According to ML-r2SCAN meta-GGA, ordered Hf0.5Zr0.5Co3 in P2/c, No. 13 has an average phonon frequency of 177 1/cm.
According to ML-r2SCAN with HSE06 band edges, a H interstitial in NdMoO4Br in P-1, No. 2 (at the chemical potential limit most favorable to the defect) (remark: further charges may be stable) has a formation energy E_f of the defect with charge 0 for a Fermi level at the top of the valence band of 1.40 eV.
According to ML-r2SCAN meta-GGA, Li3Ca2SbO6 in C2/m, No. 12 has a r2SCAN band gap without spin-orbit coupling of 4.25 eV.
At the ML-r2SCAN meta-GGA level, RhHfTiAg in P4mm shows a R at the reflectance dip of 41.4 %.
According to ML-r2SCAN meta-GGA, Ba2Sr2Au3 in I213 has a Poisson's ratio of 0.348.
At the ML-r2SCAN + spin-orbit coupling level, KAgF6 in C2/m shows a r2SCAN-calculated gap including spin-orbit effects of 1.67 eV.
According to ML-r2SCAN+rVV10, SnFeSe2 in Pm, No. 6 has a C66 of 19.9 GPa.
At the ML-r2SCAN meta-GGA level, AlNi3Pd3Au2 in P4/nmm, No. 129 shows a reflectivity at 450 nm of 55.9 %.
At the ML-HSE06 + spin-orbit coupling level, GaSb/In0.4375Al0.5625As0.9375Sb0.0625 on InP0.5625Sb0.4375(001) shows an estimated energy gap of GaSb of 0.496 eV.
At the ML-r2SCAN meta-GGA level, TiTaMo6 in P4/mmm shows a magnetization M of 0.000 μB/atom.
According to ML-r2SCAN shifted to the HSE06 gap, CaNbF6 in P-1 has a photon energy at which the direct absorption coefficient reaches 10 μm⁻¹ of 6.09 eV.
At the ML-r2SCAN meta-GGA level, TlBa6Lu2Ta3O18 in I4/m, No. 87 shows a Poisson's ratio of 0.274.
At the ML-r2SCAN+rVV10 level, Sc2InSb4 in P-4m2, No. 115 shows an average interband ε₂ between 800 and 2500 nm of 25.1.
According to ML-r2SCAN meta-GGA, ZrNi4Al in F-43m, No. 216 has a hydrostatic bulk modulus of 191 GPa.
According to ML-r2SCAN meta-GGA, Y2GeTe7 in Cmmm, No. 65 has a density of states at the Fermi level of 0.250 per eV per atom.
According to ML-r2SCAN meta-GGA, SrPdAl11 in C2/m, No. 12 has an atomisation energy per atom of 3.70 eV atom⁻¹.
At the ML-r2SCAN meta-GGA level, Zr2Rh4Pt2Hf in I4/mmm, No. 139 shows a V/N of 16.1 Å³/atom.
At the ML-r2SCAN meta-GGA level, CrNi2Pd6 in Fmmm, No. 69 shows a maximum plasma frequency of 5.05 eV.
At the ML-HSE06 hybrid DFT level, V2NiGaF8 in P2/m shows a sub-bandgap reflectance of 0.0551.
At the ML-r2SCAN meta-GGA level, ordered AlZn1.5Cd0.5Pd2 in R-3, No. 148 shows a maximum plasma frequency of 6.77 eV.
At the ML-r2SCAN meta-GGA level, TiMn8Ir5 in Cmmm, No. 65 shows a DOS at EF of 0.409 per eV per atom.
According to ML-r2SCAN meta-GGA, Mg3BeO4 in Pmn21, No. 31 has a largest longitudinal piezoelectric charge coefficient of 17.6 pC/N.
At the ML-r2SCAN+rVV10 level, Ni(001)/MgO(110) (remark: this method failed a lab check) shows an interfacial work of adhesion (bounded above by 2γ of the metal) of 2.25 J m⁻².
At the ML-r2SCAN+rVV10 level, Mg2Si(110) with a ZnAl2Te4(100) overlayer shows a shortest interatomic distance across the interface of 2.58 Å.